Estimates, from a fitted model

For each compound: ML-estimated forbidden gap [eV]; ML-estimated formation enthalpy [eV atom⁻¹]; ML-estimated Debye temperature Θ_D [K]; ML-estimated polycrystalline bulk modulus [GPa]; ML-estimated volume per atom [Å³/atom]
K₂BaNb₆Cl₁₈ (R3̄), 1.3 -1.75 202 24.5 24
Cu1.92Zn0.931Cd0.049Ge0.18Si0.85Se4, 2.0 -0.50 267 73 21
LaAlS₂, 1.9 -1.82 295 66 23
CsSe₄Os₂Br, 0.9 -0.58 134 22.3 27
Rb₂Pt₂.₅Pd₀.₅S₄, 1.7 -0.79 143 25.9 25
TeF, 1.9 -1.22 175 22.4 22
CsYTe₂, 2.5 -1.63 174 28.9 39
InGa₀.₅Al₀.₅Cu₂Te₄, 1.3 -0.37 210 47.5 28
zirconium tetrabromide, 3.7 -1.58 127 10.6 33
Ba₂GdAlTe₅, 1.5 -1.53 171 31.6 35
Cs₃Nb₉(SeO₈)₄, 3.4 -2.31 331 64 15.5
TiRhTe, 0.55 -0.70 266 108 18.9
BiSBr₀.₂₉Cl₀.₇₁, 1.9 -0.67 160 30.0 26
K₃La₀.₉₉Nd₀.₀₁Sb₂O₈, 3.9 -2.24 343 62 16.6
CoPO, 0.9 -1.24 638 189 11.0
GaN₀.₃As₀.₇, 1.1 -0.38 381 96 18.8
Cs₂VAgMo₃S₁₀, 0.76 -0.91 198 26.4 25
K₃Cr₂P₃O₁₂, 2.9 -2.57 491 74 13.2
Hf0.6Te0.4O2, 3.9 -2.74 361 124 13.1
KHoSe₂ (R3̄m), 3.2 -1.99 237 40.4 28
SrSbH₆N₃F₄, 4.7 -1.30 299 28.8 10.7
NaZrO₀.₁₅S₀.₈₅N, 2.8 -1.74 449 90 15.8
Ce₀.₉₁Zr₀.₀₉O₂, 3.2 -3.79 453 202 13.3
Ga₂Se₃Ag₂S, 2.0 -0.54 210 54 24
NaCdZrS₃, 2.2 -1.41 250 41.9 22
Na2In2Sb2Se7, 1.8 -0.64 167 23.9 28
BKS₆Sn₂, 2.7 -0.72 217 22.4 24
Al1.98Sc0.02O3, 8.6 -3.50 1016 246 8.6
Tb₀.₂₅Dy₀.₇₅FeO₃, 2.0 -2.85 485 182 11.5
Zn0.8Be0.2Te, 2.6 -0.56 239 54 27
Hg₃(TeF)₂, 2.2 -0.85 126 37.8 23
PdN₂.₂₅Ta₀.₇₅O₉, 2.5 -0.74 233 20.3 14.5